Estimated by a model fitted to DFT

An oxygen vacancy defect complexed with tellurium on the oxygen site (VO–TeO) in baddeleyite-type HfO$_{2}$ was studied in ML-predicted HSE06, where its association energy (E$_{F}$ at the CBM, positive means attraction) equals 1.24 eV.

Iron in an interstitial position complexed with arsenic on the nitrogen site ($\mathrm{Fe_{i}}$–$\mathrm{As_{N}}$) in wurtzite GaN (P6$_{3}$mc, no. 186) was studied in ML-HSE06, where its association energy ($\mathrm{As_{N}}^{×}$ + $\mathrm{Fe_{i}}^{••}$ -> ($\mathrm{As_{N}}$–$\mathrm{Fe_{i}}$)$^{••}$, positive means attraction) equals 0.5 eV.

Be on Si's site next to C on O's site in Si2N2O (Cmc21) was studied in ML-estimated HSE06 (remark: shallow levels aren't counted), where its (+1/0) thermodynamic transition level above the valence band edge equals 1.43 eV.

Within ML-r2SCAN, interstitial cadmium diffusion in orthorhombic YF$_{3}$ (Pnma, no. 62) (net charge 0) is found to have a migration barrier of 0.64 eV.

Within ML-predicted HSE06, Na on Mg's site next to Sn on Mg's site in MgO (Fm-3m) is found to have an association energy (E$_{F}$ at the VBM, positive means attraction) of 0.6 eV.

Within ML-HSE06, iron on the gallium site complexed with carbon on the gallium site (FeGa–CGa) in zinc blende GaP is found to have an association energy (E$_{F}$ at midgap, positive means attraction) of 0.55 eV.

Iron in an interstitial position complexed with hafnium on the silicon site ($\mathrm{Fe_{i}}$–$\mathrm{Hf_{Si}}$) in low quartz (SiO$_{2}$) was studied in ML-estimated HSE06, where its association energy ($\mathrm{Hf_{Si}}^{×}$ + $\mathrm{Fe_{i}}$′ -> ($\mathrm{Hf_{Si}}$–$\mathrm{Fe_{i}}$)′, positive means attraction) equals 0.86 eV.

Zn on In's site next to interstitial N in bixbyite In2O3 (Ia-3) was studied in ML-predicted HSE06 (remark: shallow levels aren't counted), where its (+2/+1) thermodynamic transition level above the valence band edge equals 0.96 eV.